Al5Ti2Sc (No. 139), single Sc ↔ Ti site swap, charge: 0 | ML-DFT (r2SCAN) | energy cost of swapping two nearby atoms 0.28 eV
AlAgRhLa2 (No. 11) | ML-DFT (r2SCAN) | unscreened plasma frequency 2.79 eV
Be3MgSi7As8 (No. 13) | ML-r²SCAN, quasi-harmonic to first order | r2SCAN-calculated average linear thermal expansivity at T = 300 K 6.0 ppm/°C
interface between Pd3Cr and a-HfO2, interfacial oxygen 7 nm⁻² | ML-DFT (r2SCAN) (remark: a learned potential made the glass) | W_sep (unrelaxed) 2.59 J m-2
Sn-Pb-Y-Al-O glass (cation ratio Sn:Pb:Y:Al = 51:27:15:7) | ML-r²SCAN+rVV10 (remark: a learned potential made the glass) | density 6.64 g/cm3
InSiTe3 (P-31m), interstitial H | an ML model of the study of a defect (r²SCAN+rVV10, against HSE06's band edges) (remark: further charges may be stable) | defect formation energy at mid-gap under the most favorable growth conditions 1.37 eV
Mg/Ti/La-doped SiO2 glass (8 cation % Mg, 6 cation % Ti and 4 cation % La) | ML-DFT (r2SCAN) (remark: a learned potential made the glass) | estimated energy gap including band tails 3.40 eV
CoLa2Sb4(112) slab (No. 115) | ML-r²SCAN+rVV10 | γ_surf 0.96 J m-2